rhombohedral La$_{2}$O$_{3}$ (No. 167), vacant O site (Va$_\text{O}$) by ML-r2SCAN with HSE06 band edges (remark: further charges may be stable) -> transition level above valence band (+1/0) 4.2 eV